According to ML-r2SCAN meta-GGA, the Al host with In solute at T = 900 K has a GB segregation free energy of -0.49 eV. At the ML-r2SCAN meta-GGA level, P in Ni at 400 K shows a GB segregation free energy of -1.08 eV. According to ML-r2SCAN meta-GGA, the Ru host with P solute at T = 450 K has a GB segregation free energy of -1.43 eV. At the ML-r2SCAN meta-GGA level, Ta in W at 850 K shows a GB segregation free energy of -0.19 eV.